Predictions of a model fitted to DFT for real and hypothetical materials (not calculations).

Task: estimate the ML-r2SCAN result for amorphous P29Se71 (remark: a learned potential made the glass).
Answer: zero-frequency dielectric constant 10.0

Task: estimate the ML-r2SCAN result for a-B0.54Si0.24K0.12Al0.1O1.5 (remark: a learned potential made the glass).
Answer: zero-frequency dielectric constant 4.59

Task: estimate the ML-r2SCAN result for amorphous Ge51Cu49 oxide (remark: a learned potential made the glass).
Answer: zero-frequency dielectric constant 9.1

Task: estimate the ML-r2SCAN result for amorphous Si59Ta29Ca12 oxide (remark: a learned potential made the glass).
Answer: zero-frequency dielectric constant 7.7